Estimates, from a fitted model

For each compound: ML-estimated linear thermal expansion coefficient [10⁻⁶ K⁻¹]; ML-estimated incompressibility [GPa]; ML-estimated total thermal conductivity [W m⁻¹ K⁻¹]; ML-estimated Young modulus [GPa]
Zn0.8Si0.2: 20.8 82 42.2 94
cerium(IV) germanate: 5.9 171 8.0 175
EuMg1.9Tl0.1: 21.8 29.3 6.5 41.1
Mn2.5Si0.04Ga0.96: 17.1 96 8.1 160
ZrCu0.4Co1.6: 10.5 157 12.9 169
Rb2CuC2O6: 23.1 30.8 1.87 34.6
Na0.99Fe0.2Ni0.8O2: 13.0 118 4.17 144
K0.98Fe0.3Co0.7O2: 15.9 70 3.64 76
La0.98Tb0.02: 6.8 27.4 10.4 35.4
Yb2Hf: 16.5 31.0 5.3 43.2
Ho1.97Eu0.03O3: 8.2 150 6.9 177
Pb0.85Cd0.15Te: 20.7 40.5 0.92 57
Ba0.94Fe0.06O [Fm-3m, #225]: 15.6 75 1.32 86
ZrF3.6O0.4: 9.2 85 2.61 118
Sn0.9Ga0.1Sb: 16.3 48.2 12.5 66
InZrI6: 27.3 11.3 0.65 17.7
Ca3Al2Si6O18: 6.2 134 3.21 173
KCdSb: 27.4 25.2 1.64 34.7
Pd2CS [P63/mmc, #194]: 12.1 98 13.7 61
Dy4Sb3: 12.2 72 2.90 93
KAlSe2: 25.1 21.9 1.59 26.3
Na2Cd2MoO6: 13.2 66 1.82 69
Pd3GeC2: 11.4 161 19.7 149
CsPH2S4: 29.1 11.2 1.02 13.9